Pm-3m YAg (100) on top of P4/nmm SrHCl (001) by ML-r2SCAN+rVV10 with HSE06 band edges (remark: this method failed a lab check) → φ<sub>Bn</sub> 0.76 eV
I4/mcm Ir<sub>3</sub>Si (001) on top of I-42m Cu<sub>2</sub>CdSnS<sub>4</sub> (001) by ML-r2SCAN+rVV10 with HSE06 band edges (remark: this method failed a lab check) → φ<sub>Bn</sub> 0.27 eV
P63/mmc Ti(10-10) on R-3m LaSb5O12(10-14) by ML-r2SCAN+rVV10 with HSE06 band edges (remark: this method failed a lab check) → φ<sub>Bn</sub> 0.87 eV
Fd-3m NdMg<sub>2</sub> (110) on top of I-42m Cu<sub>2</sub>HgGeS<sub>4</sub> (001) by ML-r2SCAN+rVV10 with HSE06 band edges (remark: this method failed a lab check; 4f levels left out) → φ<sub>Bn</sub> 0.42 eV
I4/mcm W<sub>5</sub>Si<sub>3</sub> (110) on top of P-3m1 Ge<sub>2</sub>Sb<sub>2</sub>Te<sub>5</sub> (0001) by ML-r2SCAN+rVV10 with HSE06 band edges (remark: this method failed a lab check) → φ<sub>Bn</sub> 0.09 eV
Im-3m Cs (110) on top of Fm-3m CaO (100) by ML-r2SCAN+rVV10 with HSE06 band edges (remark: this method failed a lab check) → φ<sub>Bn</sub> 1.77 eV
P63/mmc Ti(0001) on C2/m AgTiO3(110) by ML-r2SCAN+rVV10 with HSE06 band edges (remark: this method failed a lab check) → φ<sub>Bn</sub> 0.03 eV
Pm-3n Nb<sub>3</sub>Ge (110) on top of P-62m SrP (10-10) by ML-r2SCAN+rVV10 with HSE06 band edges (remark: this method failed a lab check) → φ<sub>Bn</sub> 0.23 eV
Pm-3n Nb<sub>3</sub>Sn (110) on top of I4/mmm La<sub>2</sub>O<sub>2</sub>Te (103), coincidence cell 4 by ML-r2SCAN+rVV10 with HSE06 band edges (remark: this method failed a lab check) → φ<sub>Bn</sub> 0.79 eV
Fd-3m LaNi2(110) on R3c LiTaO3(11-20) by ML-r2SCAN+rVV10 with HSE06 band edges (remark: this method failed a lab check) → φ<sub>Bn</sub> 0.70 eV
I4/mcm CuAl<sub>2</sub> (101) on top of P4<sub>2</sub>/ncm AuBr (001) by ML-r2SCAN+rVV10 with HSE06 band edges (remark: this method failed a lab check) → φ<sub>Bn</sub> 1.34 eV
Fm-3m Al (100) on top of Ia-3 Sc<sub>2</sub>O<sub>3</sub> (110) by ML-r2SCAN+rVV10 with HSE06 band edges (remark: this method failed a lab check) → φ<sub>Bn</sub> 1.25 eV
P-62m TaN (10-11) on top of P6<sub>3</sub>mc GaN (11-20) by ML-r2SCAN+rVV10 with HSE06 band edges (remark: this method failed a lab check) → φ<sub>Bn</sub> 0.79 eV
P-3m1 Ta2C(0001) on F-43m BeTe(111)B, fit 3 by ML-r2SCAN+rVV10 with HSE06 band edges (remark: this method failed a lab check) → φ<sub>Bn</sub> 1.44 eV
Fm-3m NbC (100) on top of I4<sub>1</sub>/amd YPO<sub>4</sub> (110) by ML-r2SCAN+rVV10 with HSE06 band edges (remark: this method failed a lab check) → φ<sub>Bn</sub> 2.73 eV
P4/mbm Mo3B2(201) on R-3m Bi4Te3(10-14) by ML-r2SCAN+rVV10 with HSE06 band edges (remark: this method failed a lab check) → φ<sub>Bn</sub> 0.01 eV
Fm-3m TbAs(100) on Fm-3m SrO(100) by ML-r2SCAN+rVV10 with HSE06 band edges (remark: this method failed a lab check; 4f levels left out) → φ<sub>Bn</sub> 1.85 eV
P-6m2 NbN (10-10) on top of P6<sub>3</sub>/mmc AgCoO<sub>2</sub> (10-10) by ML-r2SCAN+rVV10 with HSE06 band edges (remark: this method failed a lab check) → φ<sub>Bn</sub> 1.31 eV
I4/mmm Pt<sub>2</sub>Si (100) on top of Fm-3m PbTe (111) by ML-r2SCAN+rVV10 with HSE06 band edges (remark: this method failed a lab check) → φ<sub>Bn</sub> -0.08 eV
Pm-3m TmAu (110) on top of Fd-3m Ge (100), coincidence cell 3 by ML-r2SCAN+rVV10 with HSE06 band edges (remark: this method failed a lab check; 4f levels left out) → φ<sub>Bn</sub> 0.59 eV
P4/nmm CuMnAs (110) on top of P6<sub>3</sub>mc InN (0001)A by ML-r2SCAN+rVV10 with HSE06 band edges (remark: this method failed a lab check) → φ<sub>Bn</sub> -0.62 eV
I4/mmm TiAl<sub>3</sub> (112) on top of Pn-3m Cu<sub>2</sub>O (111) by ML-r2SCAN+rVV10 with HSE06 band edges (remark: this method failed a lab check) → φ<sub>Bn</sub> 0.71 eV
Pm-3m TmTl (110) on top of Fd-3m Lu<sub>2</sub>Sn<sub>2</sub>O<sub>7</sub> (110) by ML-r2SCAN+rVV10 with HSE06 band edges (remark: this method failed a lab check; 4f levels left out) → φ<sub>Bn</sub> 0.60 eV
Fm-3m Ag (100) on top of Pbca ZnSb (100) by ML-r2SCAN+rVV10 with HSE06 band edges (remark: this method failed a lab check) → φ<sub>Bn</sub> 0.61 eV
P-3m1 TiSe<sub>2</sub> (0001) on top of Pmn2<sub>1</sub> Cu<sub>2</sub>HgSiSe<sub>4</sub> (110) by ML-r2SCAN+rVV10 with HSE06 band edges (remark: this method failed a lab check) → φ<sub>Bn</sub> 0.64 eV
C2/m NbSb<sub>2</sub> (001) on top of P-3m1 CaZn<sub>2</sub>As<sub>2</sub> (10-11) by ML-r2SCAN+rVV10 with HSE06 band edges (remark: this method failed a lab check) → φ<sub>Bn</sub> 0.79 eV
Fm-3m Ni (111) on top of Fm-3m PbSe (111) by ML-r2SCAN+rVV10 with HSE06 band edges (remark: this method failed a lab check) → φ<sub>Bn</sub> -0.13 eV
Fm-3m Ni(100) on P4/nmm AgLaOS(001) by ML-r2SCAN+rVV10 with HSE06 band edges (remark: this method failed a lab check) → φ<sub>Bn</sub> 1.17 eV
Fm-3m TaC (100) on top of P6<sub>3</sub>/mmc ScAl<sub>3</sub>C<sub>3</sub> (10-10) by ML-r2SCAN+rVV10 with HSE06 band edges (remark: this method failed a lab check) → φ<sub>Bn</sub> 0.29 eV
Pm-3m NdZn(110) on Ibam SiS2(010) by ML-r2SCAN+rVV10 with HSE06 band edges (remark: this method failed a lab check; 4f levels left out) → φ<sub>Bn</sub> 1.04 eV
Pm-3m LaZn (111) on top of I4/mcm Ba<sub>3</sub>TiS<sub>5</sub> (001) by ML-r2SCAN+rVV10 with HSE06 band edges (remark: this method failed a lab check) → φ<sub>Bn</sub> 0.19 eV
P-62m TaN(10-10) on Fm-3m LiCl(100) by ML-r2SCAN+rVV10 with HSE06 band edges (remark: this method failed a lab check) → φ<sub>Bn</sub> 3.22 eV